ordered Sn0.5Ge0.5N in R-3m, #166; ML-r2SCAN+SOC; conduction-band spin splitting: 0.0 meV
rubidium plutonium yttrium sulfide Rb2PuY2S6 in C2/m, #12; ML-r2SCAN+SOC; conduction-band spin splitting: 0.0 meV
GeSiAsP in P3m1; ML-r2SCAN+SOC; conduction-band spin splitting: 0.1 meV
barium bismuth titanium oxide BaBi4Ti4O15 in I4/mmm, #139; ML-r2SCAN+SOC; conduction-band spin splitting: 0.0 meV
Ra2SbI in R-3m, #166; ML-r2SCAN+SOC; conduction-band spin splitting: 0.0 meV
AgNb(TaO4)2 in P-3m1; ML-r2SCAN+SOC; conduction-band spin splitting: 0.0 meV
CaAgSF6 in P42nm; ML-r2SCAN+SOC; conduction-band spin splitting: 0.0 meV
C9H5SnO3 in Fddd, #70; ML-r2SCAN+SOC; conduction-band spin splitting: 0.0 meV
rubidium calcium scandium fluoride Rb4Ca5ScF17 in I4/mmm, #139; ML-r2SCAN+SOC; conduction-band spin splitting: 0.0 meV
C12H11NO2Se in P-1, #2; ML-r2SCAN+SOC; conduction-band spin splitting: 0.0 meV
Ag2MgHfTe3Se2O7 in Cmc21, #36; ML-r2SCAN+SOC; conduction-band spin splitting: 4.4 meV
Sr2MgZnPb2F12 in P-1; ML-r2SCAN+SOC; conduction-band spin splitting: 0.0 meV
Ca2SbAt in P31c, #159; ML-r2SCAN+SOC; conduction-band spin splitting: 0.0 meV
Fr2SiCl6 in Fm-3m, #225; ML-r2SCAN+SOC; conduction-band spin splitting: 0.0 meV
ordered Na0.5Li0.5SbO3 in P4/n, #85; ML-r2SCAN+SOC; conduction-band spin splitting: 0.0 meV
thallium niobium oxide Tl4Nb4O13 in Pmma, #51; ML-r2SCAN+SOC; conduction-band spin splitting: 0.0 meV
ordered Rb0.5K1.5Se in C2/m, #12; ML-r2SCAN+SOC; conduction-band spin splitting: 0.0 meV
Bi4Fr6NCl23 in P4/n, #85; ML-r2SCAN+SOC; conduction-band spin splitting: 0.0 meV
InTl2Se4Cl in C2/m, #12; ML-r2SCAN+SOC; conduction-band spin splitting: 0.0 meV
radium vanadium oxide RaV2O6 in P-62m, #189; ML-r2SCAN+SOC; conduction-band spin splitting: 0.0 meV
C14H10N2NiO4S4 in P-1, #2; ML-r2SCAN+SOC; conduction-band spin splitting: 0.0 meV
C18H17PO in P-1, #2; ML-r2SCAN+SOC; conduction-band spin splitting: 0.0 meV
calcium yttrium lithium sulfide CaYLiS3 in Cmcm, #63; ML-r2SCAN+SOC; conduction-band spin splitting: 0.0 meV
strontium neodymium oxide Sr2Nd2O5 in Ima2, #46; ML-r2SCAN+SOC; conduction-band spin splitting: 0.0 meV